gallium arsenide/AlP<sub>0.0625</sub>As<sub>0.9375</sub> on a (001) In<sub>0.625</sub>Al<sub>0.375</sub>As substrate by ML-HSE06 + SOC (remark: this method failed a lab check) → valence band offset (GaAs relative to AlAs<sub>0.9375</sub>P<sub>0.0625</sub>) 0.58 eV
In0.5Al0.5As/In0.5625Al0.4375As on Cd0.125Mg0.875Se(001) by ML-HSE06 + SOC (remark: this method failed a lab check) → valence band offset (In<sub>0.5</sub>Al<sub>0.5</sub>As relative to In<sub>0.5625</sub>Al<sub>0.4375</sub>As) -0.03 eV